Machine-learning estimates, not calculations

Fm-3m Co(110) on Pm-3m ErMg(110) by surrogate r2SCAN+rVV10 -> work per unit area to separate the interface into two free surfaces 3.4 J m-2
SiTe2(0001) [P-3m1] on TiSi2(001) [Fddd] by surrogate r2SCAN+rVV10 -> work per unit area to separate the interface into two free surfaces 1.2 J m-2
Hf5Ge3(10-11) [P63/mcm] on CaI2(0001) [P-3m1] by surrogate r2SCAN+rVV10 (remark: this method failed a lab check: work of separation) -> work per unit area to separate the interface into two free surfaces 0.3 J m-2
Fm-3m TbTe(100) on Pmmn TaNi3(001) by surrogate r2SCAN+rVV10 -> work per unit area to separate the interface into two free surfaces 2.2 J m-2
Fe2B(101) [I4/mcm] on TiTe2(0001) [P-3m1] by surrogate r2SCAN+rVV10 -> work per unit area to separate the interface into two free surfaces 1.2 J m-2
YNi2(111) [Fd-3m] on Ni3Se2(10-11) [R32] by surrogate r2SCAN+rVV10 -> work per unit area to separate the interface into two free surfaces 2.5 J m-2
Pm-3m ScPd3(111) on P6/mmm BaAg5(0001) by surrogate r2SCAN+rVV10 -> work per unit area to separate the interface into two free surfaces 2.5 J m-2
TaNi2(110) [I4/mmm] on ZrW2(100) [Fd-3m] by surrogate r2SCAN+rVV10 -> work per unit area to separate the interface into two free surfaces 4.6 J m-2
Na(110) on α-cristobalite-type SiO2(101) by surrogate r2SCAN+rVV10 (remark: this method failed a lab check: a work of adhesion's change between two substrates) -> reversible work per unit area to separate the interface into two free surfaces 0.3 J m-2
Ir(111) on BN(0001) (layered boron nitride structure) by surrogate r2SCAN+rVV10 (remark: this method failed its lab check) -> reversible work per unit area to separate the interface into two free surfaces 0.4 J m-2
ZnAl2S4(110) [Fd-3m] on P2O5(100) [Pnma] by surrogate r2SCAN+rVV10 -> work per unit area to separate the interface into two free surfaces 0.3 J m-2
Ba2TiO4(001) [P21/c] on ScPdSb(110) [F-43m] by surrogate r2SCAN+rVV10 -> work per unit area to separate the interface into two free surfaces 1.1 J m-2